Estimated by a model fitted to DFT

Si2N2O (Cmc21), Mg on Si's site next to interstitial Cl by estimated HSE06 hybrid DFT -> pair binding energy for Mg_{Si} (q = -1) + Clᵢ (q = +1) ⇌ (Mg_{Si}–Clᵢ) (q = 0) (positive = bound) 2.07 eV